Machine-learning estimates for possibly hypothetical materials:

Crystal & Symmetry & Method & Maximum ρλ over the transport axes [×10⁻¹⁶ Ω m²] \\
\hline
NiSiS4 & P2/m & ML-r²SCAN+rVV10 & 495 \\
ScCo4Pt4 & Pmmm & ML-r2SCAN & 17.8 \\
Ba2Sr2Mn3Cu2Ag8Au3 & P4/nmm & ML-r²SCAN+rVV10 & 48.3 \\
Cu5Au6As & Immm & ML-r2SCAN & 16.7 \\
Hf2IrTe6 & C2/m & ML-r²SCAN+rVV10 & 238 \\
Sc2Pd4InSi3 & P-4m2 & ML-r2SCAN & 15.4 \\
Ho3Lu3Ni8Ge8 & R-3m & ML-r2SCAN & 31.9 \\
HfAl4CoCu2 & P4/mmm & ML-r2SCAN & 24.9 \\
SrMo3S3 & P63/m & ML-r²SCAN+rVV10 & 255 \\
RhPd6Ga & P4/mmm & ML-r2SCAN & 12.2 \\
VPt3 & P21/m & ML-r2SCAN & 28.0 \\
CaPtAl2 & R-3m & ML-r2SCAN & 34.5 \\
ScRh4Au & P6/mmm & ML-r2SCAN & 12.7 \\
Y2Ni3Rh & R-3m & ML-r2SCAN & 12.9 \\
La2SnIr4Ga3 & P-4m2 & ML-r2SCAN & 32.7 \\
Nb12IrSn3 & Pmmm & ML-r2SCAN & 23.0 \\